ML-HSE06 predicts that C28H24N8O10Ni [P-1] has a predicted E_g of 3.22 eV.

ML-r²SCAN predicts that the Au host with Ni solute at T = 750 K has a Gibbs free energy of grain boundary segregation of -0.17 eV.

an ML model of a dielectric-dependent hybrid with spin–orbit coupling gives the junction between LaAlxGa1−xO3 (x = 0.5) and KTaxNb1−xO3 (x = 0.25) on KTaO3(001) (remark: this method failed a lab check) a barrier height for holes going from the first layer to the second layer of 0.04 eV.

ML-r2SCAN+rVV10 gives Al0.19B0.17C0.64 glass (density 2.388 g/cm³) (remark: a learned potential made the glass) an E-modulus of 236 GPa.

ML-r2SCAN+rVV10 with HSE06 band edges predicts that a cubic KBr(100)/monoclinic BaO2H2(10-1) junction has a barrier height for holes going from the film to the substrate of 0.00 eV.

ML-r2SCAN+rVV10 gives Zn0.51Ga0.31Sn0.18O1.33 glass (remark: a learned potential made the glass) an E-modulus of 107 GPa.

ML-r2SCAN+rVV10 gives SrMg5Bi4 [P-3m1] a rigidity modulus of 19.5 GPa.

ML-r²SCAN predicts that Au3InAl [P21/m] has a predicted E_g of 0.00 eV.

ML-r2SCAN+rVV10 gives Ta0.73La0.19Zn0.08O2.19 glass (remark: a learned potential made the glass) a formation energy of -3.12 eV atom⁻¹.

ML-r2SCAN+rVV10 with HSE06 band edges predicts that single-layer WSi2N4 on a NiSi2(110) electrode (remark: this method failed a lab check) has an electron barrier height of 1.58 eV.

ML-r²SCAN predicts that Ca3Hf on amorphous HfO2 (remark: a learned potential made the glass; this method failed a lab check) has an eWF of 3.25 eV.

ML-HSE06 predicts that Y vacancy in YB2O4F [Cmmm] (remark: further charges may be stable) has a charge-state transition level (0/+) referenced to the VBM of 0.93 eV.

ML-r2SCAN+rVV10 gives Ti0.27In0.26Se0.47 glass (remark: a learned potential made the glass) a dens. of 5.24 g cm⁻³.

ML-r2SCAN+rVV10 predicts that the Ca2Al2InGe(10-13) surface [P3m1] has a surface energy γ of 0.92 J/m2.

ML-r²SCAN predicts that the Sr2InAlO5(0001) surface [P63/mmc] has a surface energy γ of 1.13 J/m2.

ML-r2SCAN+rVV10 gives AgTiGaZnTe4 [I-4] (temperature: 300) a mean κ_lat at 300 K with no phonon–isotope scattering (r2SCAN phonon BTE) of 1.77 W/m·K.

ML-r2SCAN+rVV10 gives monolayer MoSe2 on NbC(100) an unrelaxed work of adhesion of 0.67 J/m2.

ML-HSE06 with spin–orbit coupling predicts that Si0.875Ge0.125/Si0.21875Ge0.6875Sn0.09375 on Si0.75Ge0.25(001) (remark: this method failed a lab check) has a barrier height for electrons going from the first layer to the second layer of 0.27 eV.

ML-r²SCAN gives Ti0.57Hf0.07P0.36 glass (remark: a learned potential made the glass; the modulus is about 15% above a fully relaxed glass's) an E-modulus of 158 GPa.

ML-r²SCAN predicts that Ti2Nb3Sn2 [C2/m] has a formation energy per atom of -0.21 eV atom⁻¹.

ML-r²SCAN gives EuSi2 [I41/amd] a Drude plasma energy ħΩ_p of 2.65 eV.

ML-r²SCAN predicts that the (001) surface of PrCo2Sn2 [I4/mmm] has an electron work function of 2.66 eV.

ML-RPBE gives the TaZn13Rh4Pb(010) surface [P-1] an adsorption energy of atomic chlorine at the GGA-RPBE level of -1.02 eV.

ML-r2SCAN+rVV10 gives Ca3IrSi3 [Imm2] a predicted E_g of 0.00 eV.

ML-r²SCAN gives the LiCuCdZrSe4(010) surface [Pc] a surface energy γ of 0.30 J/m2.

ML-r2SCAN with hybrid band edges predicts that amorphous SiZrO4 on Ga2AsP (remark: a learned potential made the glass; this method failed a lab check) has a barrier height for electrons going from the semiconductor to the insulator of 2.03 eV.

ML-HSE06, on the structure from r2SCAN+U gives Ag3SrFe2(PO4)3 [C2/c] a high-frequency dielectric constant ε_∞ of 3.30.

ML-r2SCAN+rVV10 gives LaPtPO [C2/c] a formation energy per atom of -2.15 eV atom⁻¹.

ML-r2SCAN+rVV10 with HSE06 band edges predicts that Bi_i in SrMg2Bi2 [P-3m1] (remark: further charges may be stable) has a charge-state transition level (0/+) referenced to the VBM of 0.62 eV.

ML-HSE06 gives BaGa2Te2Se2 [P2/c] a predicted E_g of 1.98 eV.

ML-r2SCAN+rVV10 gives cubic BP(110) with a rhombohedral Ba3Nb2O8(01-12) overlayer (remark: this method failed a lab check) a work of separation of 0.94 J/m2.

ML-r²SCAN gives the Hf2MgAl3(11-20) surface [R-3m] an electron work function of 4.18 eV.